Surrogate-model predictions

The Ta_Hf-B_Hf complex in HfO2 (#29) was studied in ML-predicted DFT-HSE06, where its binding energy for B_Hf²⁻ + Ta_Hf³⁻ ⇌ (B_Hf–Ta_Hf)⁵⁻ (positive means attraction) equals -0.06 eV.
Within ML-estimated DFT-HSE06, the S_Si-P_C complex in 4H-SiC (#186) is found to have a binding energy for neutral pair from neutral constituents (positive means attraction) of 1.12 eV.
Within ML-predicted DFT-HSE06, B on Ga's site next to Na on Ga's site in wurtzite GaN (P63mc) is found to have a binding energy for B_Ga⁰ + Na_Ga¹⁻ ⇌ (B_Ga–Na_Ga)¹⁻ (positive means attraction) of 0.78 eV.
Within ML-predicted DFT-HSE06, the Na_Si-Mg_Si complex in alpha-quartz SiO2 is found to have a binding energy for Mg_Si¹⁻ + Na_Si¹⁻ ⇌ (Mg_Si–Na_Si)²⁻ (positive means attraction) of 2.15 eV.